Neural-network predictions (not calculations).

Within ML-HSE06 hybrid DFT, RbLiUSe3 (Cmcm) is found to have an electronic polarizability α$_e$ of 23 Å³ per formula unit.

RaAl$_2$Te$_2$S$_2$ (Cccm) was studied in ML-r2SCAN and r2SCAN+rVV10, where its electronic polarizability α$_e$ equals 30 Å³ per formula unit.

Within ML-r2SCAN meta-GGA, Ca$_2$WO$_4$(IrO$_3$) (P2$_1$) is found to have an electronic polarizability α$_e$ of 22 Å³ per formula unit.

AcAlTeO$_6$ (P-31c) was studied in ML-r2SCAN meta-GGA, where its electronic polarizability α$_e$ equals 13 Å³ per formula unit.

Within ML-HSE06 hybrid DFT, Gd$_2$Mn$_2$O$_7$ (Fd-3m) is found to have an electronic polarizability α$_e$ of 19 Å³ per formula unit.

Within ML-r2SCAN+U and PBEsol+U, Ba$_8$Mn$_{11}$CoO$_{29}$ (Cmmm) is found to have an electronic polarizability α$_e$ of 72 Å³ per formula unit.

Ba$_3$NiIrO$_6$ (Pm) was studied in ML-HSE06 hybrid DFT, where its electronic polarizability α$_e$ equals 24 Å³ per formula unit.

CoSiO3 (C2/c) was studied in ML-r2SCAN+U and HSE06, where its electronic polarizability α$_e$ equals 5.5 Å³ per formula unit.

Within ML-HSE06 hybrid DFT, InBi7O12 (P-1) is found to have an electronic polarizability α$_e$ of 47 Å³ per formula unit.

HoTl$_2$WBrO$_5$ (C2) was studied in ML-HSE06 hybrid DFT, where its electronic polarizability α$_e$ equals 24 Å³ per formula unit.

Within ML-r2SCAN meta-GGA, BaMg$_2$Ti$_2$O$_7$ (C2/c) is found to have an electronic polarizability α$_e$ of 18 Å³ per formula unit.

Within ML-HSE06 hybrid DFT, K$_3$GaB$_4$O$_9$ (P2$_1$/m) is found to have an electronic polarizability α$_e$ of 16 Å³ per formula unit.

Within ML-HSE06 hybrid DFT, HgInAlTe$_3$Se (P1) is found to have an electronic polarizability α$_e$ of 37 Å³ per formula unit.

Rb$_2$Mo$_2$O$_7$ (P2$_1$/c) was studied in ML-HSE06 hybrid DFT, where its electronic polarizability α$_e$ equals 18 Å³ per formula unit.

Cr$_2$ZnVO$_6$ (R-3) was studied in ML-HSE06 hybrid DFT, where its electronic polarizability α$_e$ equals 14 Å³ per formula unit.

Within ML-HSE06 hybrid DFT, Sr$_3$Se$_2$S (P-3m1) is found to have an electronic polarizability α$_e$ of 23 Å³ per formula unit.